# A fitted model's guesses for known or invented materials (not calculations)

ML-HSE06 gives Mo2F3Se [Pm] a predicted electronic band gap of 1.57 eV. ML-r2SCAN with HSE06 band edges predicts that Ga substituting for Ge in ordered CdSn0.5Ge0.5P2 [I-4, #82] (remark: further charges may be stable) has a (-1/0) level relative to the valence band maximum of 0.02 eV. ML-HSE06+SOC predicts that a SiGe (78.125% Ge)/SiGe (34.375% Ge) heterostructure, strained to Si0.71875Ge0.28125 (001) (remark: this method failed a lab check) has a conduction-band edge of Si0.65625Ge0.34375 above that of Si0.21875Ge0.78125 of -0.19 eV. ML-r²SCAN gives purple gold [I41/amd, #141] a B0 of 116 GPa. ML-r²SCAN predicts that amorphous Fe78Co13P9 (remark: a learned potential made the glass; the modulus is about 15% above a fully relaxed glass's) has a Young's modulus E of 148 GPa. ML-r2SCAN with HSE06 band edges gives F substituting for S in strontium trisulfide [P-421m, #113] (under the most favorable growth conditions for the defect) (remark: further charges may be stable) a ΔHf (EF = E_VBM + Eg/2) of 1.16 eV. ML-r²SCAN predicts that a Mo3Os/BeTe(001) stack has a specific interface energy γi of 1.74 J/m². ML-r²SCAN gives MoO6Y2 [P-1, #2] a predicted electronic band gap of 2.56 eV. ML-r2SCAN+rVV10 gives TlSO2F [P21/m] a hole effective mass mh* of 1.65 m0. ML-r2SCAN+rVV10 predicts that BeNaPrSe3 [Cmcm, #63] has a ΔHf of -1.51 eV atom⁻¹. ML-r2SCAN with HSE06's shift predicts that Zr–Se–S glass (30 at.% Zr, 21 at.% Se and 49 at.% S) (remark: a learned potential made the glass; this method failed a lab check) has a predicted Tauc gap energy ET of 2.14 eV. ML-r2SCAN+rVV10 gives Ba5Hf4S13 [I4/mmm] a hole effective mass mh* of 1.46 m0. ML-r²SCAN gives KBaHfWO5N [Imm2] an ε∞ (r2SCAN) of 5.01. ML-HSE06 predicts that NiGe2F10 [C2/c] has a predicted electronic band gap of 6.13 eV. ML-r²SCAN predicts that FFeO3Ra2 [P4/nmm, #129] has a hole effective mass mh* of 1.57 m0. ML-r²SCAN gives the (10-12) surface plane of EuGaSn5Ti10 [P63/mmc, #194] an E_vac − EF of 3.88 eV. ML-r²SCAN gives a PdZn/GaP(110) stack a specific interface energy γi of 1.07 J/m². ML-HSE06 predicts that Li on Be's site in SrBe2N2 [I4/mcm] (remark: further charges may be stable) has a (0/+1) level relative to the valence band maximum of 0.25 eV. ML-RPBE gives the (021) surface plane of Al4Be2Co [Cmcm, #63] an OH adsorption energy using the revised PBE functional of Hammer, Hansen and Nørskov of -1.48 eV. ML-r²SCAN predicts that the (10-14) surface plane of Ag4Te8V3Y [R-3m, #166] has a specific surface energy of 0.33 J/m². ML-r2SCAN+rVV10 predicts that RuO2(100) (P42/mnm) grown on HfSe3(001) (P21/m) (remark: this method failed a lab check) has a work of separation of 0.31 J/m². ML-r²SCAN gives BaSr3Zr4O12 [Pm] an electron band mass of 0.71 m0. ML-r²SCAN gives Rh and Cu on each other's sites in ZrCu4Rh [F-43m] (charge: 0) a swap energy ΔE_swap for two nearby atoms of 0.50 eV. ML-r2SCAN+rVV10 gives La-O-N glass (N/(N+O) = 0.38) (remark: a learned potential made the glass) a ρ of 6.03 g/cm³.